Estimated by a model fitted to DFT

compound & method & remark & result \\
\hline
cubic SrTiO$_3$(100)/tetragonal MgGeP$_2$(100) stack & estimated r2SCAN+rVV10 & - & ideal work of separation (W$_{sep}$) 0.9 J/m² \\
tetragonal NbBO$_4$(110)/triclinic CaGe$_2$O$_5$(100) stack & estimated r2SCAN+rVV10 & - & ideal work of separation (W$_{sep}$) 1 J/m² \\
tetragonal TaP(101)/cubic Cs(110) stack & estimated r2SCAN+rVV10 & - & ideal work of separation (W$_{sep}$) 1.4 J/m² \\
I4/mmm TiAl3(101) on R-3m LaCuO2(11-20) & estimated r2SCAN+rVV10 & this method failed a lab check: work of separation & ideal work of separation (W$_{sep}$) 1.6 J/m² \\
cubic Y$_2$C$_3$(110)/orthorhombic BaTiO$_3$(010) stack & estimated r2SCAN+rVV10 & this method failed a lab check: work of separation & ideal work of separation (W$_{sep}$) 2 J/m² \\
cubic Na(110)/tetragonal Nb$_4$O$_5$(100) stack & estimated r2SCAN+rVV10 & - & ideal work of separation (W$_{sep}$) 1.3 J/m² \\
cubic Cu$_3$Au(110)/rhombohedral NdAlO$_3$(11$\bar{2}$0) stack & estimated r2SCAN+rVV10 & this method failed a lab check: work of separation & ideal work of separation (W$_{sep}$) 1.3 J/m² \\
tetragonal La$_2$O$_2$Te(101)/orthorhombic BeO$_2$H$_2$(101) stack & estimated r2SCAN+rVV10 & - & ideal work of separation (W$_{sep}$) 0.6 J/m² \\
rhombohedral CaSnO$_3$(10$\bar{1}$4)/orthorhombic Bi$_2$TeO$_5$(100) stack & estimated r2SCAN+rVV10 & - & ideal work of separation (W$_{sep}$) 0.8 J/m² \\
hexagonal AlTi$_4$N$_3$(0001)/orthorhombic Pd$_7$Se$_4$(010) stack & estimated r2SCAN+rVV10 & - & ideal work of separation (W$_{sep}$) 4.2 J/m² \\
orthorhombic V$_3$B$_4$(110)/tetragonal Hf$_2$Si(001) stack & estimated r2SCAN+rVV10 & - & ideal work of separation (W$_{sep}$) 4.3 J/m² \\
cubic TmIn$_3$(110)/tetragonal VNi$_3$(001) stack & estimated r2SCAN+rVV10 & - & ideal work of separation (W$_{sep}$) 3.1 J/m² \\
cubic Pd(100)/cubic TbZn(110) stack & estimated r2SCAN+rVV10 & - & ideal work of separation (W$_{sep}$) 4.2 J/m² \\
Nb(110) on a rutile-type SiO$_2$(110) substrate & estimated r2SCAN+rVV10 & this method failed a lab check: a work of adhesion's change between two substrates & separation work 1.8 J/m² \\
tetragonal Nb$_5$Te$_4$(110)/orthorhombic WP$_2$(111) stack & estimated r2SCAN+rVV10 & - & ideal work of separation (W$_{sep}$) 1.2 J/m² \\
hexagonal Ti(10$\bar{1}$1)/cubic CaSe(100) stack & estimated r2SCAN+rVV10 & this method failed a lab check: work of separation & ideal work of separation (W$_{sep}$) 1.2 J/m² \\
hexagonal Nb$_3$Se$_4$(10$\bar{1}$0)/orthorhombic Ca$_2$SiO$_4$(100) stack & estimated r2SCAN+rVV10 & this method failed a lab check: work of separation & ideal work of separation (W$_{sep}$) 1.1 J/m² \\
orthorhombic HfGeTe$_4$(010)/monoclinic Cu$_2$GeSe$_3$(010) stack & estimated r2SCAN+rVV10 & - & ideal work of separation (W$_{sep}$) 0.3 J/m² \\
cubic AcH$_2$(110)/orthorhombic LaYO$_3$(110) stack & estimated r2SCAN+rVV10 & this method failed a lab check: work of separation & ideal work of separation (W$_{sep}$) 1.2 J/m² \\
I4/mmm MoSi2(001) on P-421c Pd4Se(001) & estimated r2SCAN+rVV10 & - & ideal work of separation (W$_{sep}$) 4.5 J/m² \\